Estimates for ideal, clean interfaces

When R-3m PtTe(0001) on P-6m2 NbN(10-11) is calculated with estimated r²SCAN+rVV10, the interfacial work of separation is 2.1 J m⁻². We ran estimated r²SCAN+rVV10 on Cmcm InI(010) on P-3m1 Rb2PtC2(10-10) and found that its interfacial work of separation is 0.4 J m⁻².